Estimates from a network trained on simulations for materials that may not exist (not simulated directly)

With ML-r2SCAN, quasi-harmonic to first order, we obtain for Tc$_3$C (space group No. 59) a mean linear thermal expansion at 300 K by r2SCAN of 5.9 10⁻⁶/K.
Calculations on Ti$_4$Be$_2$Si$_7$Ni$_3$ (space group No. 139) with ML-r²SCAN yield a mean linear thermal expansion at 300 K of 9.5 ppm/K.